Properties predicted by machine learning (not first-principles results):

## Ta₄Zn₃ [P6/mmm, hexagonal], Zn–Ta exchange defect, charge: 0
ML-DFT-r2SCAN results
energy to exchange two nearby atoms: 2.10 eV

## VNiB₃ [Cmcm, orthorhombic], nickel–vanadium anti-site defect pair, charge: 0
ML-DFT-r2SCAN results
energy to exchange two nearby atoms: 2.41 eV